A fitted model's guesses for known or invented materials (not simulated directly):

[ML-r²SCAN+rVV10] Pm-3m CoAl(100) on Pnma ZrPtGe(001) (remark: this method failed a lab check): work per unit area to separate the interface into two free surfaces = 4.84 J/m²